Surrogate-model predictions

{"compound": "hexagonal aluminum diboride (10-12) on cubic gallium antimonide (100)", "method": "ML-r2SCAN+rVV10", "remark": "this method failed a lab check: work of separation", "work of separation (WoS) [J m⁻²]": 1.64}
{"compound": "P63/mmc Ta2GaC(0001) on R-3m RbLaSe2(0001)", "method": "ML-r2SCAN+rVV10", "remark": "this method failed a lab check: work of separation", "work of separation (WoS) [J m⁻²]": 0.48}
{"compound": "monoclinic gadolinium tantalate (010) on tetragonal terbium oxytelluride (103)", "method": "ML-r2SCAN+rVV10", "work of separation (WoS) [J m⁻²]": 0.99}
{"compound": "orthorhombic barium metaplumbate (001) on cubic boron nitride (110)", "method": "ML-r2SCAN+rVV10", "work of separation (WoS) [J m⁻²]": 2.41}
{"compound": "P2/c GdTaO4(001) on Pbca HfO2(010)", "method": "ML-r2SCAN+rVV10", "work of separation (WoS) [J m⁻²]": 3.05}
{"compound": "cubic PtAl(111) on cubic thallium hexachloroplatinate (111)", "method": "ML-r2SCAN+rVV10", "remark": "this method failed a lab check: work of separation", "work of separation (WoS) [J m⁻²]": 1.02}
{"compound": "cubic silver iodide (110) on hexagonal copper scandium oxide (10-10)", "method": "ML-r2SCAN+rVV10", "work of separation (WoS) [J m⁻²]": 0.32}
{"compound": "trigonal silica(01-11) on hexagonal cadmium sulfide (11-20)", "method": "ML-r2SCAN+rVV10", "work of separation (WoS) [J m⁻²]": 0.62}
{"compound": "cubic bismuth ruthenate (111) on cubic cadmium fluoride (111)", "method": "ML-r2SCAN+rVV10", "remark": "this method failed a lab check: work of separation", "work of separation (WoS) [J m⁻²]": 1.38}
{"compound": "cubic MgPd(110) on cubic lanthanum dihydride (110)", "method": "ML-r2SCAN+rVV10", "work of separation (WoS) [J m⁻²]": 1.37}
{"compound": "Cmcm BaPd(010) on Fd-3m LaNi2(111)", "method": "ML-r2SCAN+rVV10", "work of separation (WoS) [J m⁻²]": 1.16}
{"compound": "hexagonal yttrium disilicide (10-10) on orthorhombic strontium zirconate (001)", "method": "ML-r2SCAN+rVV10", "remark": "this method failed a lab check: work of separation", "work of separation (WoS) [J m⁻²]": 1.18}
{"compound": "Pnma Co2Si(100) on Fm-3m KCl(100)", "method": "ML-r2SCAN+rVV10", "remark": "this method failed a lab check: work of separation", "work of separation (WoS) [J m⁻²]": 0.67}
{"compound": "Pm-3m LaMg(110) on Pbcn CaNb2O6(100)", "method": "ML-r2SCAN+rVV10", "remark": "this method failed a lab check: work of separation", "work of separation (WoS) [J m⁻²]": 1.22}
{"compound": "orthorhombic Y4C5(110) on orthorhombic aluminum titanate (011)", "method": "ML-r2SCAN+rVV10", "remark": "this method failed a lab check: work of separation", "work of separation (WoS) [J m⁻²]": 1.15}
{"compound": "monoclinic tantalum ditelluride (20-1) on cubic Nb3Au(111)", "method": "ML-r2SCAN+rVV10", "work of separation (WoS) [J m⁻²]": 2.26}
{"compound": "cubic ZrMo2(111) on hexagonal Ta4AlC3(0001)", "method": "ML-r2SCAN+rVV10", "work of separation (WoS) [J m⁻²]": 5.98}
{"compound": "cubic triiron aluminide (100) on cubic hafnium nitride (100)", "method": "ML-r2SCAN+rVV10", "work of separation (WoS) [J m⁻²]": 3.33}
{"compound": "P4/mmm FeNi(100) on P-3m1 HfS2(0001)", "method": "ML-r2SCAN+rVV10", "remark": "this method failed a lab check: work of separation", "work of separation (WoS) [J m⁻²]": 1.25}
{"compound": "hexagonal Pt2B(0001) on cubic nickel(110)", "method": "ML-r2SCAN+rVV10", "work of separation (WoS) [J m⁻²]": 3.99}
{"compound": "Pnma Pt2Ge3(001) on P-3m1 MgI2(0001)", "method": "ML-r2SCAN+rVV10", "remark": "this method failed a lab check: work of separation", "work of separation (WoS) [J m⁻²]": 0.26}
{"compound": "trigonal Ti3O(10-10) on hexagonal molybdenum ditelluride (0001)", "method": "ML-r2SCAN+rVV10", "remark": "this method failed a lab check: work of separation", "work of separation (WoS) [J m⁻²]": 1.27}
{"compound": "P63mc MgTe(10-10) on Fm-3m SnTe(111)", "method": "ML-r2SCAN+rVV10", "work of separation (WoS) [J m⁻²]": 0.53}
{"compound": "orthorhombic ZrPtGe(001) on cubic vanadium dihydride (111)", "method": "ML-r2SCAN+rVV10", "work of separation (WoS) [J m⁻²]": 2.44}